Properties predicted by machine learning for possibly hypothetical materials (not simulated directly):

Ba3Sr3Ca2Tc4O18 [Fmm2, #42] was studied in ML-HSE06, where its estimated minimum direct band gap equals 1.44 eV.
Within ML-r²SCANh, Ba3Ge2Sb4 [Cc, #9] is found to have an estimated minimum direct band gap of 1.15 eV.
Sr5Cr3O12I [P63, #173] was studied in ML-HSE06, where its estimated minimum direct band gap equals 2.27 eV.
Sr2IrIO6 [R-3, #148] was studied in ML-r²SCAN+rVV10, where its estimated minimum direct band gap equals 1.09 eV.
KGa(SeO4)2 [C2/m, #12] was studied in ML-HSE06, where its estimated minimum direct band gap equals 5.14 eV.
ScSnAsS3 [Cmm2, #35] was studied in ML-HSE06, where its estimated minimum direct band gap equals 1.42 eV.
Within ML-HSE06, SrRhRuO6 (strontium rhodium ruthenium oxide) [P312, #149] is found to have an estimated minimum direct band gap of 1.08 eV.
Sn2AlO5 (tin aluminum oxide) [P21/c, #14] was studied in ML-r²SCAN+U+rVV10, where its estimated minimum direct band gap equals 1.97 eV.
C17H14Mn3S [P4/mmm] was studied in ML-HSE06, where its estimated minimum direct band gap equals 2.30 eV.
Within ML-HSE06, Tl2SnS2 (thallium tin sulfide) [F222, #22] is found to have an estimated minimum direct band gap of 1.36 eV.
Ni6IrO8Cl [Fm-3m, #225] was studied in ML-r²SCAN+U, where its estimated minimum direct band gap equals 1.15 eV.
FrKTaNb4SbO16 [R3m] was studied in ML-HSE06, where its estimated minimum direct band gap equals 4.21 eV.
Rb6La6Ti9ZnO31 [P63mc, #186] was studied in ML-HSE06, where its estimated minimum direct band gap equals 4.30 eV.
Within ML-HSE06, Er2GeO4Se [Pbcm, #57] (remark: 4f levels left out) is found to have an estimated minimum direct band gap of 3.14 eV.
Within ML-HSE06, Na2AgPO4 [Pmn21, #31] is found to have an estimated minimum direct band gap of 3.90 eV.
Within ML-r²SCAN, CuVO6 [P42/m] is found to have an estimated minimum direct band gap of 0.60 eV.